Neural-network predictions for known or invented materials.

[ML-r2SCAN+rVV10] AsF5 (space group I4/m), (001) surface: specific surface energy = 0.12 J m-2
[ML-r2SCAN+rVV10] GaCl₂F(110) slab (space group Ama2): specific surface energy = 0.16 J m-2